Formula  Space group  Case  Theory  Remark  Result
WSe2  P63/mmc  F on Se's site  ML-HSE  further charges may be stable  transition level above valence band (+1/0) 0.71 eV
Sb(0001) on AlPO4(10−12) (berlinite type)  -  -  ML-r2SCAN+rVV10 with HSE06 band edges  -  electron barrier 2.64 eV
PbSnO3/LaY0.5Ga0.5O3 heterojunction, strained to PrScO3 (001)  -  -  an ML model of a dielectric-dependent hybrid+SOC  this method failed a lab check  electron barrier from the first layer into the second 3.07 eV
monoclinic GeNpO5Rb  C2/c  Mo dopant on a Np site  ML-r2SCAN with HSE06 band edges  further charges may be stable  transition level above valence band (+1/0) 2.19 eV